ML estimates for known or invented materials (not first-principles results).

CuZn2AlSe4 (space group I-42m), Zn on Cu's site; ML-hybrid DFT (HSE06) (remark: further charges may be stable); transition level above valence band (+1/0): 2.25 eV
Ba4In6O13 (space group Iba2), interstitial H; an ML model of the study of a defect (r2SCAN, against HSE06's band edges) (remark: further charges may be stable); defect's formation energy in mid-gap, under the growth that favours it: -0.02 eV
Lu4UIn2O12 (space group R-3); ML-DFT (r2SCAN); energy of formation: -3.25 eV/atom
Be2ZnS3 (01-11) surface (space group P3m1), from the bulk band edges; ML-DFT (r2SCAN); ionization energy: 6.20 eV
Ca2NiRh (space group R3m); ML-r2SCAN+rVV10; plasma frequency: 3.14 eV
strontium trisulfide (SrS3) (space group P-421m), N-on-S substitution; ML-r2SCAN with HSE06 band edges (remark: further charges may be stable); transition level above valence band (0/-1): 1.70 eV
Xe (111) with a Cu3Ge (001) overlayer; ML-r2SCAN+rVV10 (remark: this method failed a lab check); work of separation: 0.20 J/m²
BaCu2V2O8 (space group I41/acd); ML-r2SCAN+U; bulk modulus: 91 GPa
LiSr3 (111) surface (space group Pm-3m); ML-DFT (r2SCAN); surface energy: 0.37 J/m2
amorphous S78Mg22 oxide; an ML model of a learned potential; density: 2.87 g/cm³
amorphous SiO2 covered by Sr3Nb; ML-DFT (r2SCAN) (remark: a learned potential made the glass; this method failed a lab check); effective work function: 2.89 eV
RuSi (100) with a CuTe (001) overlayer; ML-r2SCAN+rVV10 with HSE06 band edges (remark: this method failed a lab check); electron barrier: 0.51 eV
Lu4C3 (110) surface (space group I-43d), from the bulk band edges; ML-DFT (r2SCAN); ionization energy: 3.34 eV
In2GeS5 (space group C2/m); ML-r2SCAN+rVV10; energy of formation: -0.59 eV/atom
YZnFeO4 (space group Imm2); ML-DFT (r2SCAN); shear modulus: 57 GPa
Ir (001) coating on Al-terminated V2AlC (0001); ML-r2SCAN+rVV10 (remark: this method failed a lab check); work of separation: 5.54 J/m²
BaTe4O9 (space group P4/n); ML-r2SCAN+U; predicted band gap: 3.64 eV
La2AlRhS6 (12-1) surface (space group P21/c); ML-DFT (r2SCAN); ionization energy: 5.64 eV
SiGe (001)–Sc5Pb3 interface; ML-DFT (r2SCAN); interface energy: -0.22 J/m²
KCu2GaF8 (space group I422); ML-hybrid DFT (HSE06); predicted band gap: 5.41 eV
gallium(III) antimonide (GaSb) (space group F-43m), (100) face, from the bulk band edges; ML-hybrid DFT (HSE06); ionization energy: 4.58 eV
a-Si–P–O–N (34.9 at.% Si, 2.6 at.% P, 34.3 at.% O and 28.1 at.% N); ML-r2SCAN+rVV10 (remark: a learned potential made the glass); density: 2.68 g/cm³
NbRh3Ga2 (space group Cmme); ML-DFT (r2SCAN); predicted band gap: 0.00 eV
LiTcF6 (space group Fm-3m); ML-hybrid DFT (HSE06); electronic permittivity: 2.27